Provenance: each value below was estimated by a machine-learned model emulating the named method, and none was calculated or measured. Some random noise has been added.

With exchange and correlation described by ML-estimated HSE06, the total binding energy for a vacancy whose nearest neighbours include three Be and one As in α-germanium (remark: all defects neutral) is about 2.9 eV.
The ML-estimated HSE06 prediction for the binding energy (positive if they attract) (between neutral defects) of substitutional molybdenum complexed with substitutional titanium ($\mathrm{Mo_{C}}$–$\mathrm{Ti_{C}}$) in C (carbon) (Fd$\bar{3}$m, #227) is 1.6 eV.
Method: ML-estimated r²SCAN+rVV10; property: work of separation after relaxation; structure: the RuAl(110)/Mo2C(111) (ζ-Fe2N structure) junction incorporating 3.4 atoms/nm² of carbon (remark: this method has passed no lab check, and failed one on pairs that react); value: about 3.91 J/m2.
System: a defect pair of a vacant Ge site and an interstitial Li atom in zinc-blende Si₀.₅Ge₀.₅ (an ordered alloy); functional: ML-estimated HSE06; complex binding energy (energy released on pairing) for neutral defects: 1.01 eV.
Going by ML-estimated r²SCAN+rVV10, the film-substrate work of separation (including relaxation, with the impurity remaining on the surface where it is more stable) for NiAl(110) in contact with LiAlO2(100) (γ-LiAlO2 structure) across an interface containing 0.14 ML of chlorine (remark: this method failed a lab check: a work of adhesion's change between two substrates) should be about 0.46 J/m2.
